{"formula": "Fe₂Cu₈Ge₃S", "sg": "C2/m", "xc": "ML-r2SCAN", "bulk modulus K [GPa]": 119}